Estimated by a model fitted to DFT

ferroelectric orthorhombic HfO2, O_i defect directly beside Cu at an interstitial site by surrogate HSE06 → binding energy with the Fermi level at the conduction band's bottom 0.05 eV
tetragonal SrTiO3, one C atom in place of a host Ti atom adjacent to F on the O sublattice by estimated HSE06 → binding energy (positive if they attract) (Fermi level at the conduction band's bottom) 0.33 eV
zinc-blende GaSb (F-43m), Na replacing a Ga atom paired with a V_Ga vacancy by ML-predicted HSE06 → complex binding energy for total charge -2 0.59 eV
cubic In2O3, nearest-neighbour pair of Te occupying one O site and an extra Fe atom between lattice sites by estimated HSE06 → defect-pair binding energy for Te_O(+6) + Fe_i(+2) → Te_O–Fe_i(+8) -2.55 eV